Predictions of a model fitted to DFT for possibly hypothetical materials (not simulated directly).

CdTi4(AsO4)6 (space group No. 148), 300 K by ML-r2SCAN → lattice thermal conductivity in 100 nm grains 1.52 W/(m K)
Ba2NI (space group No. 166) by ML-r2SCAN+rVV10 → hole mass (in the ab plane) 1.85 m_e
BaThPd2P2 (space group P3m1) by ML-r2SCAN → reflectance (450 nm) 34.0 %
Ga9NbBi2 (space group No. 123) by ML-r2SCAN → daylight through a 10 nm film 11.4 %
Rb2BrCl5 (space group No. 166), 300 K by ML-r2SCAN+rVV10 → frequency below which heat is carried (90%) 106 cm-1
MnSb2Te4 (space group C2/m) by ML-r2SCAN+rVV10 → transverse sound speed 1.45 km/s
(001)-oriented Fe2SiO4Se surface (space group No. 57) by ML-r2SCAN → estimated gap at face 0.89 eV
LaGe3Sn2 (space group No. 12) by ML-r2SCAN → interband ε2 (1.5 eV) 31.9